These calculated values have been blurred a little, so none is exact.

Here the association energy for Ga_Ti^• + Mg_Ti^× + h⁺ ⇌ (Ga_Ti-Mg_Ti)^•• (positive means attraction) for Ga on Ti's site next to Mg on Ti's site in rutile TiO2 (P42/mnm) (remark: sensitive to the host's soft mode; the host may rearrange around Ga_Ti–Mg_Ti(+2)) is given by approximate DFT-HSE06 as 0.1 eV.
Within approximate DFT-r2SCAN, the association energy for Li_Zn′ + V_O^× ⇌ (Li_Zn-V_O)′ (positive means attraction) for the (Li_Zn–V_O) defect complex in B4 zinc monoxide (remark: Li_Zn probably holds its hole too weakly here) comes to -0.08 eV.
Density functional theory with approximate PBE0 puts the association energy for Al_Ga^× + Ca_Ga^• ⇌ (Al_Ga-Ca_Ga)^• (positive means attraction) for the (Al_Ga–Ca_Ga) defect complex in monoclinic gallia at about 0.33 eV.
System: the (Y_Al–V_N) defect complex in wurtzite aluminium nitride (P6_3mc, #186); functional: approximate DFT-HSE06; association energy for Y_Al^× + V_N^× ⇌ (Y_Al-V_N)^× (positive means attraction): 1.7 eV.
The approximate DFT-HSE06 association energy for n-type limit, E_F = E_c (positive means attraction) for N on O's site next to a vacancy of In in InGaZnO4 (P2/m, an ordered alloy) is about -0.96 eV.
For the association energy for C_i^× + H_i^• ⇌ (C_i-H_i)^• (positive means attraction) for the (C_i–H_i) defect complex in 4H-carborundum (P6_3mc, #186), the approximate DFT-r2SCAN value is about 2.70 eV.
With the approximate DFT-HSE06 functional, the association energy for p-type limit, E_F = E_v (positive means attraction) for the (Ag_Zn–H_i) defect complex in wurtzite zinc monoxide works out to about 0.5 eV.
As for Al on Zn's site next to Sn on In's site in InGaZnO4 (P2/m, an ordered alloy), the association energy for n-type limit, E_F = E_c (positive means attraction) with approximate DFT-HSE06 comes out at about -0.6 eV.
